# ML estimates for possibly hypothetical materials (not first-principles results)

When Br on Te's site in Al2Te5 (Cmc21) is calculated with ML-r2SCAN with HSE06 band edges (remark: further charges may be stable), the (1+/0) charge transition level above the VBM is 1.19 eV.
We ran ML-DD-RSH-CAM on a Be-on-Cs antisite (Be_Cs) in Cs₂BeH₄ (I4/mmm, #139) (remark: further charges may be stable) and found that its (1+/0) charge transition level above the VBM is 4.33 eV.
When Cu on Be's site in ZnBeGe2N4 (I-4) is calculated with ML-r2SCAN with HSE06 band edges (remark: further charges may be stable), the (1+/0) charge transition level above the VBM is 0.67 eV.
We ran ML-hybrid DFT (HSE06) on Cs on Be's site in CsBeScTe3 (Cmcm) (remark: further charges may be stable) and found that its (1+/0) charge transition level above the VBM is 0.25 eV.
We ran ML-r2SCAN with HSE06 band edges on Ti-site Nb (Nb_Ti) in TiW₂O₈ (P2₁3, #198) (remark: further charges may be stable) and found that its (1+/0) charge transition level above the VBM is 3.72 eV.
We ran ML-r2SCAN with HSE06 band edges on La on Ba's site in Ba3(PO4)2 (R-3m) (remark: further charges may be stable) and found that its (1+/0) charge transition level above the VBM is 6.01 eV.
When Te on Bi's site in DyNiBi (F-43m) is calculated with ML-r2SCAN with HSE06 band edges (remark: further charges may be stable; 4f levels left out), the (1+/0) charge transition level above the VBM is 0.27 eV.
We ran ML-r2SCAN+rVV10 with HSE06 band edges on Cl vacancy in Mg2BrCl3 (R-3m) (remark: further charges may be stable) and found that its (1+/0) charge transition level above the VBM is 4.52 eV.
When P-site Se (Se_P) in Ca₃PCl₃ (Pm-3m, #221) is calculated with ML-r2SCAN+rVV10 with HSE06 band edges (remark: further charges may be stable), the (1+/0) charge transition level above the VBM is 2.75 eV.
We ran ML-DD-RSH-CAM on Mg-site Li (Li_Mg) in SrLaMgTaO₆ (Pc, #7) (remark: further charges may be stable) and found that its (1+/0) charge transition level above the VBM is 1.57 eV.
We ran ML-hybrid DFT (HSE06) on interstitial H in CaCdO2 (I41/amd) (remark: further charges may be stable) and found that its (1+/0) charge transition level above the VBM is 2.58 eV.
We ran ML-hybrid DFT (HSE06) on interstitial Al in Al2WN4 (Cc) (remark: further charges may be stable) and found that its (1+/0) charge transition level above the VBM is 3.23 eV.
We ran ML-hybrid DFT (HSE06) on a vacancy on the N sublattice (V_N) in CaB₉N (R-3m, #166) (remark: further charges may be stable) and found that its (1+/0) charge transition level above the VBM is 1.76 eV.
When a vacancy on the Br sublattice (V_Br) in SrSnBr₆ (R-3, #148) is calculated with ML-DD-RSH-CAM (remark: further charges may be stable), the (1+/0) charge transition level above the VBM is 3.13 eV.
We ran ML-hybrid DFT (HSE06) on Al-site B (B_Al) in AgCd₂AlTe₄ (I-42m, #121) (remark: further charges may be stable) and found that its (1+/0) charge transition level above the VBM is 0.01 eV.
When an interstitial H atom (Hᵢ) in K₃BAs₂ (C2/c, #15) is calculated with ML-DD-RSH-CAM (remark: further charges may be stable), the (1+/0) charge transition level above the VBM is 1.07 eV.
When an O interstitial (Oᵢ) in AlMoO₃ (P-31m, #162) is calculated with ML-hybrid DFT (HSE06) (remark: further charges may be stable), the (1+/0) charge transition level above the VBM is 0.64 eV.
We ran ML-r2SCAN with HSE06 band edges on W on Ta's site in AlTaO4 (Pbcn) (remark: further charges may be stable) and found that its (1+/0) charge transition level above the VBM is 3.56 eV.
When S-site F (F_S) in KCuGeS₃ (P222₁, #17) is calculated with ML-r2SCAN with HSE06 band edges (remark: further charges may be stable), the (1+/0) charge transition level above the VBM is 1.06 eV.
When Se-site F (F_Se) in In₆Se₇ (P2₁/m, #11) is calculated with ML-hybrid DFT (HSE06) (remark: further charges may be stable), the (1+/0) charge transition level above the VBM is 0.30 eV.
When Sn-site Cr (Cr_Sn) in SnO₂ (P4₂/mnm, #136) is calculated with ML-r2SCAN with HSE06 band edges (remark: further charges may be stable), the (1+/0) charge transition level above the VBM is 1.15 eV.
When S-site Cl (Cl_S) in FePS (P2₁/c, #14) is calculated with ML-r2SCAN with HSE06 band edges (remark: further charges may be stable), the (1+/0) charge transition level above the VBM is 0.66 eV.
When Zn-site Tm (Tm_Zn) in ZnGeAs₂ (I-42d, #122) is calculated with ML-hybrid DFT (HSE06) (remark: further charges may be stable; 4f levels left out), the (1+/0) charge transition level above the VBM is 1.04 eV.
We ran ML-r2SCAN with HSE06 band edges on Y-site Zr (Zr_Y) in SrYF₅ (C2/c, #15) (remark: further charges may be stable) and found that its (1+/0) charge transition level above the VBM is 7.53 eV.
We ran ML-r2SCAN with HSE06 band edges on a Ca interstitial (Caᵢ) in Ca₃Ga₂P₄ (Pnnm, #58) (remark: further charges may be stable) and found that its (1+/0) charge transition level above the VBM is 1.33 eV.
When Co on Ti's site in Li2CaTiO4 (P3121) is calculated with ML-r2SCAN with HSE06 band edges (remark: further charges may be stable), the (1+/0) charge transition level above the VBM is 1.51 eV.
We ran ML-r2SCAN with HSE06 band edges on O-site F (F_O) in BaNi(CO₃)₂ (R-3c, #167) (remark: further charges may be stable) and found that its (1+/0) charge transition level above the VBM is 3.01 eV.
When Si on Ga's site in Ga3GeSbAs2 (Pmn21) is calculated with ML-hybrid DFT (HSE06) (remark: further charges may be stable), the (1+/0) charge transition level above the VBM is 0.80 eV.
When Mg on Li's site in LiCuO (I4/mmm) is calculated with ML-r2SCAN with HSE06 band edges (remark: further charges may be stable), the (1+/0) charge transition level above the VBM is 2.06 eV.
When Cu-site Cr (Cr_Cu) in CuAlSe₂ (I-42d, #122) is calculated with ML-DD-RSH-CAM (remark: further charges may be stable), the (1+/0) charge transition level above the VBM is 1.56 eV.
When an O interstitial (Oᵢ) in Y₂O₃ (Ia-3, #206) is calculated with ML-hybrid DFT (HSE06) (remark: further charges may be stable), the (1+/0) charge transition level above the VBM is 0.67 eV.